1. monoclinic As1 Cd2 P3 Sn2 in C2, temperature: 300: ML-r2SCAN+rVV10 Tr(κ_L)/3 of the isotopically pure material at room temperature (BTE, r2SCAN functional) 13 W/(m·K)
2. triclinic La4 Li2 O16 Se2 U1 in P-1, at 300 K: ML-DFT-r2SCAN monoisotopic lattice thermal conductivity 3.2 W/(m·K)
3. monoclinic Ba1 Mg1 Nb2 O7 in P21/c, at 300 K: ML-DFT-r2SCAN monoisotopic lattice thermal conductivity 2.4 W/(m·K)
4. Fr12Cu3Te16As7S2 in P21/c: ML-DFT-r2SCAN Tr(κ_L)/3 of the isotopically pure material at room temperature (BTE, r2SCAN functional) 0.24 W/(m·K)